Compound	Symmetry	Method	ΔE_f [eV/atom]
Hf-Zr-Ti-Ir compound Hf4ZrTi8Ir11	P3m1	ML-r2SCAN	-0.94